Estimated by a model fitted to DFT

ML-predicted HSE06 run on monoclinic HfO2 [P21/c], P on O's site next to a vacancy of O finished: pairing energy (positive if bound) for P_O¹⁻ + V_O²⁻ -> (P_O–V_O)³⁻ = 0.19 eV